amorphous Te0.72Sb0.11S0.09Si0.08 by ML-r2SCAN with HSE06's shift (remark: a learned potential made the glass; this method failed a lab check) -> estimated Tauc optical gap 0.66 eV
amorphous silicon zirconium oxynitride (Zr/(Si+Zr) = 0.25, N/(N+O) = 0.5) by ML-r2SCAN with HSE06's shift (remark: a learned potential made the glass; this method failed a lab check) -> estimated Tauc optical gap 3.74 eV